SSeZn2 (P3m1, No. 156) by ML-r2SCAN+rVV10 => average LTC at 300 K excluding isotope scattering, from r2SCAN Boltzmann transport calculations 19.4 W/mK
BaSr3O4 (Pmn21), at 300 K by ML-r2SCAN meta-GGA => lattice contribution to thermal conductivity in the isotopically pure limit 5.9 W/mK
AlCa2CoO5 (P1, No. 1), at 300 K by ML-r2SCAN+U => lattice contribution to thermal conductivity in the isotopically pure limit 3.22 W/mK
Ga2O2Se (I41md, No. 109), at 300 K by ML-r2SCAN+rVV10 => lattice contribution to thermal conductivity in the isotopically pure limit 6.6 W/mK